Predictions of a model fitted to DFT for real and hypothetical materials:

formula  space group  system  theory  remark  result
O12 Si3 Sn1 Zr2  F-43m  at 300 K  ML-r²SCAN+rVV10  -  isotopically pure lattice thermal conductivity 7.2 W/(m K)
I-42d CdGeAs2(101) on R-3c GaBO3(10-11)  -  -  ML-r²SCAN+rVV10  this method failed a lab check  work of separation 0.62 J/m²
non-crystalline SiLaZrON (30.5 at.% Si, 7.1 at.% La, 2 at.% Zr, 30.2 at.% O and 30.2 at.% N)  -  -  ML-DFT (r2SCAN)  a learned potential made the glass  static dielectric constant 11.2
Ga3 O6 Sc1(112) surface  P21/c  -  ML-DFT (r2SCAN)  -  ionization energy 7.00 eV
non-crystalline Mo-Ti-N (6 at.% Ti and 3 at.% N, balance Mo)  -  -  ML-DFT (r2SCAN)  a learned potential made the glass  density 9.54 g/cm³
InSb(111)A [F-43m] covered by MgPd(110) [Pm-3m]  -  -  ML-r²SCAN+rVV10  this method failed a lab check  work of separation 1.46 J/m²
Ge1 Si3 Ti4  P21/m  single Ge ↔ Si site swap, charge: 0  ML-DFT (r2SCAN)  -  energy to exchange two nearby atoms 0.00 eV
Hf6 N4 Tl1  R-3m  -  ML-DFT (r2SCAN)  -  phonon-limited resistivity at 300 K 45.2 μΩ cm
amorphous Sb52Sn35Al13 oxide  -  -  ML-r²SCAN+rVV10  a learned potential made the glass  density 5.88 g/cm³
La1 Mg2 N4 Nb1  Pmn21  Mg-site Co (CoMg)  ML-r²SCAN with HSE06 band edges  further charges may be stable  transition level above valence band (+1/0) 1.18 eV
film of a-Mg0.6Nb0.4O1.16N0.29 on SiGe  -  -  ML-r²SCAN with hybrid band edges  a learned potential made the glass; this method failed a lab check  electron barrier 0.99 eV
Mg3 S6 W1(100) surface  P-1  -  an ML model of the study of adsorption in HSE06 (starting from r²SCAN+rVV10's structures)  -  adsorption energy of O by HSE06 1.47 eV
samarium scandium oxide (SmScO3)  R-3  (0001) slab, from the bulk band edges  ML-DFT (r2SCAN)  4f levels left out  ionization energy 3.76 eV
Co5 Ir1 Te12  C2/m  -  ML-DFT (r2SCAN)  -  formation energy -0.18 eV per atom
P63/mmc RhTe(10-11) on Pnma SrCaSn(101), fit 2  -  -  ML-r²SCAN+rVV10  this method failed a lab check  work of separation 1.67 J/m²
ZnMo8O10  I41md  -  ML-DFT (r2SCAN)  -  predicted band gap 0.00 eV
NiAs2 deposited on InGaP2(001)  -  -  ML-r²SCAN with HSE06 band edges  this method failed a lab check  electron barrier 1.00 eV
Cd2 N3 Ti4  R-3m  -  ML-DFT (r2SCAN)  -  predicted band gap 0.00 eV
Cu1 La2 Si3  C2221  neutral vacancy on the La sublattice (VLa), La-rich  ML-r²SCAN+rVV10  -  formation energy 4.63 eV
Td-MoTe2/SnO monolayer  -  -  ML-r²SCAN+rVV10  -  unrelaxed work of separation 0.20 J/m²
Bi4 Br3 F1 Se4(021) surface  Pmmn  -  ML-r²SCAN+rVV10  -  ionization energy 6.15 eV
NaHoS2(10-14) [R-3m] covered by Hf(0001) [P63/mmc]  -  -  ML-r²SCAN+rVV10  this method failed a lab check  work of separation 1.39 J/m²
Mg4V4Ni  P-3m1  -  ML-DFT (r2SCAN)  -  bulk modulus 70 GPa
RbCdP  P4/nmm  Be on P's site, in the growth that favours it most  ML-r²SCAN with HSE06 band edges  further charges may be stable  formation energy with Fermi level in mid gap 2.44 eV
C1 Co2 Si3(11-20) surface  P3112  -  ML-DFT (r2SCAN)  -  surface energy 1.86 J/m²
Ga1 Ge1 I3 Zn2(100) surface  Pmm2  -  ML-DFT (r2SCAN)  -  surface energy 0.24 J/m²
Sb  R-3m  dilute Al solute  ML-r²SCAN+rVV10  -  heat of solution from its element 0.34 eV
Ga3 O7 V1  R3m  -  ML-hybrid DFT (HSE06)  -  electronic permittivity 3.56
Sb(0001)/VC(110) stack  -  -  ML-r²SCAN+rVV10  this method failed a lab check  work of separation 1.72 J/m²
Hf4Nb22In3W3  Fm-3m  -  ML-DFT (r2SCAN)  -  predicted band gap 0.00 eV
Br1 H3 Sr2  P-3m1  -  ML-hybrid DFT (HSE06)  -  electronic permittivity 3.82
Li2Sn2Te3  R-3m  -  ML-DFT (r2SCAN)  -  formation energy -0.62 eV per atom